Surrogate-model predictions

crystal & case & functional & remark & (−1/−2) CTL above the VBM [eV] \\
\hline
m-hafnium dioxide & Ni dopant on a Hf site neighboring Cu at an interstitial site & ML-estimated HSE & shallow levels aren't counted & 4.76 \\